# Output of a DFT surrogate for possibly hypothetical materials

With ML-r2SCAN+rVV10 and r2SCAN, we obtain for trigonal Sr8Ge12Te15Se5 (No. 143) a mean longitudinal polar phonon of 15.4 meV.

With ML-r2SCAN meta-GGA, we obtain for SrLa2Ga2ZrN6 (Cc) a mean longitudinal polar phonon of 57.8 meV.

With ML-r2SCAN meta-GGA, we obtain for SrAg2V4O12 (P4/nbm) a mean longitudinal polar phonon of 47.7 meV.

With ML-r2SCAN+rVV10 and r2SCAN, we obtain for cubic K3SbO3 (No. 198) a mean longitudinal polar phonon of 35.0 meV.

With ML-r2SCAN meta-GGA, we obtain for monoclinic dicalcium stannide (No. 6) a mean longitudinal polar phonon of 19.5 meV.

Calculations on cubic La6Tb4S15 (No. 198) with ML-r2SCAN meta-GGA yield a mean longitudinal polar phonon of 32.4 meV.

Calculations on rhombohedral Zn2P2Te6 (No. 148) with ML-r2SCAN+rVV10 and r2SCAN yield a mean longitudinal polar phonon of 15.5 meV.

Calculations on monoclinic bismuth disulfide (No. 14) with ML-r2SCAN meta-GGA yield a mean longitudinal polar phonon of 22.5 meV.